Machine-learning estimates, not calculations

Within estimated r2SCAN+rVV10, CsCl-type YbPd(111) deposited on cubic YZn(111) is found to have a work of separation per unit area of 3.54 J/m^2.
Fm-3m LiCl(100) on R-3c Ga2O3(01-12) was studied in estimated r2SCAN+rVV10, where its work of separation per unit area equals 1.21 J/m^2.
Within estimated r2SCAN+rVV10, cubic TiN(100) deposited on rhombohedral LaCuO$_2$(01$\bar{1}$2) (remark: this method failed a lab check: work of separation) is found to have a work of separation per unit area of 1.18 J/m^2.
Within estimated r2SCAN+rVV10, cubic LaB$_6$(111) deposited on cubic YPt$_3$(111) is found to have a work of separation per unit area of 3.92 J/m^2.
Within estimated r2SCAN+rVV10, cubic ScN(100) deposited on trigonal MgI$_2$(0001) is found to have a work of separation per unit area of 0.28 J/m^2.
orthorhombic Y$_3$TaO$_7$(010) deposited on orthorhombic K$_2$Se$_3$(010) was studied in estimated r2SCAN+rVV10, where its work of separation per unit area equals 0.97 J/m^2.
Im-3m Nb(110) on Pmn21 Ag3PS4(100) was studied in estimated r2SCAN+rVV10 (remark: this method failed a lab check: work of separation), where its work of separation per unit area equals 2.83 J/m^2.
the interface between Al(111) and PtSi(210) (MnP type) was studied in estimated r2SCAN+rVV10 (remark: this method has passed no lab check, and failed one on pairs that react), where its interface separation energy equals 2.33 J/m^2.
Within estimated r2SCAN+rVV10, the interface between Sb(0001) and TiO2-terminated SrTiO$_3$(001) (cubic perovskite type) (remark: this method failed a lab check: a work of adhesion's change between two substrates) is found to have an interface separation energy of 0.36 J/m^2.
cubic CaS(100) deposited on trigonal La$_2$O$_2$S(01$\bar{1}$1) was studied in estimated r2SCAN+rVV10, where its work of separation per unit area equals 0.96 J/m^2.
trigonal SiTe$_2$(10$\bar{1}$0) deposited on cubic NaBr(110) was studied in estimated r2SCAN+rVV10 (remark: this method failed a lab check: work of separation), where its work of separation per unit area equals 0.14 J/m^2.
Td-WTe$_2$(001) deposited on orthorhombic W$_2$C(101) was studied in estimated r2SCAN+rVV10, where its work of separation per unit area equals 1.83 J/m^2.
tetragonal ZrAl$_3$(101) deposited on cubic C(100) was studied in estimated r2SCAN+rVV10 (remark: this method failed a lab check: work of separation), where its work of separation per unit area equals 4.19 J/m^2.
orthorhombic LaInO$_3$(001) deposited on perovskite LaLuO$_3$(100) was studied in estimated r2SCAN+rVV10, where its work of separation per unit area equals 2.59 J/m^2.
trigonal SrMg$_2$As$_2$(0001) deposited on tetragonal MgF$_2$(100) was studied in estimated r2SCAN+rVV10, where its work of separation per unit area equals 0.53 J/m^2.
Within estimated r2SCAN+rVV10, Fm-3m SrO(100) on Pnma CaTiO3(001) is found to have a work of separation per unit area of 0.69 J/m^2.
Within estimated r2SCAN+rVV10, NaCl-type NdS(100) deposited on orthorhombic PdSe$_2$(001) (remark: this method failed a lab check: work of separation) is found to have a work of separation per unit area of 1.21 J/m^2.
P63/mmc Ti2InN(0001) on P4/nmm CaHI(001) was studied in estimated r2SCAN+rVV10 (remark: this method failed a lab check: work of separation), where its work of separation per unit area equals 0.45 J/m^2.
the interface between Ni(001) and YPO$_4$(100) (zircon type) was studied in estimated r2SCAN+rVV10 (remark: this method failed a lab check: a work of adhesion's change between two substrates), where its interface separation energy equals 1 J/m^2.
cubic NbN(100) deposited on α-Al(111) was studied in estimated r2SCAN+rVV10, where its work of separation per unit area equals 1.68 J/m^2.
trigonal TiTe$_2$(0001) deposited on orthorhombic YCuS$_2$(001) was studied in estimated r2SCAN+rVV10 (remark: this method failed a lab check: work of separation), where its work of separation per unit area equals 0.36 J/m^2.
Within estimated r2SCAN+rVV10, the interface between Pt(001) and NbN(001) (rock salt type) (remark: this method has passed no lab check, and failed one on pairs that react) is found to have an interface separation energy of 3.69 J/m^2.
C49 ZrSi$_2$(010) deposited on chalcopyrite AgAlTe$_2$(110) was studied in estimated r2SCAN+rVV10 (remark: this method failed a lab check: work of separation), where its work of separation per unit area equals 1.58 J/m^2.
cubic V$_3$Sb(110) deposited on cubic SrTe(100) was studied in estimated r2SCAN+rVV10 (remark: this method failed a lab check: work of separation), where its work of separation per unit area equals 1.31 J/m^2.
CsCl-type YbIn(100) deposited on orthorhombic Nb$_2$C(011) was studied in estimated r2SCAN+rVV10, where its work of separation per unit area equals 2.37 J/m^2.
Within estimated r2SCAN+rVV10, I4/m Ti5Se4(110) on Im-3m Fe(111) is found to have a work of separation per unit area of 1.98 J/m^2.
marcasite-type NiSb$_2$(101) deposited on orthorhombic BaZnOS(110) was studied in estimated r2SCAN+rVV10 (remark: this method failed a lab check: work of separation), where its work of separation per unit area equals 1.09 J/m^2.
Im-3m Mo(100) on P6/mmm LaGa2(0001) was studied in estimated r2SCAN+rVV10, where its work of separation per unit area equals 3.73 J/m^2.
fcc Rh(100) deposited on cubic TiC(100) was studied in estimated r2SCAN+rVV10, where its work of separation per unit area equals 3.66 J/m^2.
Within estimated r2SCAN+rVV10, fcc Au(111) deposited on perovskite CaSnO$_3$(001) (remark: this method failed a lab check: work of separation) is found to have a work of separation per unit area of 1 J/m^2.
Within estimated r2SCAN+rVV10, tetragonal Pt$_3$Ge(112) deposited on cubic Ge(100) (remark: this method failed a lab check: work of separation) is found to have a work of separation per unit area of 2.36 J/m^2.
P-6m2 WC(10-10) on Pm-3m BaSnO3(110) was studied in estimated r2SCAN+rVV10 (remark: this method failed a lab check: work of separation), where its work of separation per unit area equals 1.9 J/m^2.